Ge(001)–CuZn interface
functional: ML-r²SCAN with HSE06 band edges
remark: this method failed a lab check
E_c − E_F at the interface: 0.6 eV

Si(110)–LaPt5 interface
functional: ML-r²SCAN with HSE06 band edges
remark: this method failed a lab check
E_c − E_F at the interface: 0.7 eV

SiGe(001)–TaNi2 interface
functional: ML-r²SCAN with HSE06 band edges
remark: this method failed a lab check
E_c − E_F at the interface: 0.7 eV

H-terminated diamond(001)–Pt3Pb interface
functional: ML-r²SCAN with HSE06 band edges
remark: this method failed a lab check
E_c − E_F at the interface: 4.8 eV

BeTe(001)–CaAu5 interface
functional: ML-r²SCAN with HSE06 band edges
remark: this method failed a lab check
E_c − E_F at the interface: 1.6 eV

ZnS(001)–AuCu interface
functional: ML-r²SCAN with HSE06 band edges
remark: this method failed a lab check
E_c − E_F at the interface: 1.7 eV

Sc3RuC4 on AlGaSb2(110)
functional: ML-r²SCAN with HSE06 band edges
remark: this method failed a lab check
E_c − E_F at the interface: 0.3 eV

RhIn on BeTe(110)
functional: ML-r²SCAN with HSE06 band edges
remark: this method failed a lab check
E_c − E_F at the interface: 1.9 eV

α-Ga2O3(0001)–CaGe interface
functional: ML-r²SCAN with HSE06 band edges
remark: this method failed a lab check
E_c − E_F at the interface: 0.0 eV

SiGe(001)–PdSn4 interface
functional: ML-r²SCAN with HSE06 band edges
remark: this method failed a lab check
E_c − E_F at the interface: 0.8 eV

Ge(001)–MgY interface
functional: ML-r²SCAN with HSE06 band edges
remark: this method failed a lab check
E_c − E_F at the interface: 0.3 eV

diamond(001)–SrSi interface
functional: ML-r²SCAN with HSE06 band edges
remark: this method failed a lab check
E_c − E_F at the interface: 4.1 eV

FeAl on α-Ga2O3(0001)
functional: ML-r²SCAN with HSE06 band edges
remark: this method failed a lab check
E_c − E_F at the interface: -0.1 eV

AlGaAs2(001)–SnP3 interface
functional: ML-r²SCAN with HSE06 band edges
remark: this method failed a lab check
E_c − E_F at the interface: 0.8 eV

PtGa2 on SiGe(110)
functional: ML-r²SCAN with HSE06 band edges
remark: this method failed a lab check
E_c − E_F at the interface: 0.8 eV

ZrH on SiGe(110)
functional: ML-r²SCAN with HSE06 band edges
remark: this method failed a lab check
E_c − E_F at the interface: 0.6 eV

GaN(000-1)–Co2Si interface
functional: ML-r²SCAN with HSE06 band edges
remark: this method failed a lab check
E_c − E_F at the interface: 0.9 eV

AlSb(001)–VH2 interface
functional: ML-r²SCAN with HSE06 band edges
remark: this method failed a lab check
E_c − E_F at the interface: 0.8 eV

AlGaN2(10-10)–Hf3Rh5 interface
functional: ML-r²SCAN with HSE06 band edges
remark: this method failed a lab check
E_c − E_F at the interface: 1.8 eV

Au3In on N-terminated diamond(111)
functional: ML-r²SCAN with HSE06 band edges
remark: this method failed a lab check
E_c − E_F at the interface: 0.6 eV

GaN(000-1)–YPb3 interface
functional: ML-r²SCAN with HSE06 band edges
remark: this method failed a lab check
E_c − E_F at the interface: 0.6 eV

β-Ga2O3(010)–TaIr3 interface
functional: ML-r²SCAN with HSE06 band edges
remark: this method failed a lab check
E_c − E_F at the interface: 0.6 eV

ZrW2 on c-BN(110)
functional: ML-r²SCAN with HSE06 band edges
remark: this method failed a lab check
E_c − E_F at the interface: 3.2 eV

GaN(0001)–ErGa2 interface
functional: ML-r²SCAN with HSE06 band edges
remark: this method failed a lab check; 4f levels left out
E_c − E_F at the interface: 0.8 eV

BP(110)–CoSn2 interface
functional: ML-r²SCAN with HSE06 band edges
remark: this method failed a lab check
E_c − E_F at the interface: 1.3 eV

Si(111)–CoZn13 interface
functional: ML-r²SCAN with HSE06 band edges
remark: this method failed a lab check
E_c − E_F at the interface: 0.6 eV

O-terminated diamond(001)–TiSb interface
functional: ML-r²SCAN with HSE06 band edges
remark: this method failed a lab check
E_c − E_F at the interface: 2.7 eV

Ga2AsP(110)–VN interface
functional: ML-r²SCAN with HSE06 band edges
remark: this method failed a lab check
E_c − E_F at the interface: 1.1 eV

6H-SiC(0001)–MoP interface
functional: ML-r²SCAN with HSE06 band edges
remark: this method failed a lab check
E_c − E_F at the interface: 0.6 eV

PdTe on ZnO(000-1)
functional: ML-r²SCAN with HSE06 band edges
remark: this method failed a lab check
E_c − E_F at the interface: 1.5 eV

ZnO(000-1)–Hf5Si3 interface
functional: ML-r²SCAN with HSE06 band edges
remark: this method failed a lab check
E_c − E_F at the interface: 0.1 eV

Nb5Si3 on Ge(110)
functional: ML-r²SCAN with HSE06 band edges
remark: this method failed a lab check
E_c − E_F at the interface: 0.5 eV